Compound; Space group; Method; Remark; Result
1L ZrSe3 in contact with NiSi2(110); -; ML-r2SCAN+rVV10; -; unrelaxed work of separation W_sep 0.7 J m-2
Y6As5; C2/m; ML-r2SCAN+rVV10; -; Drude plasma energy ħΩ_p 2.5 eV
glassy 18.8Al2O3-35.1HfO2-35.1MgO-11La2O3 (mol%); -; ML-r2SCAN+rVV10; a learned potential made the glass; formation energy -3.4 eV atom⁻¹
I4/mcm Zr2Si(001) on P63/mmc MoSe2(0001); -; ML-r2SCAN+rVV10 with HSE06 band edges; this method failed a lab check; n-type SBH 0.6 eV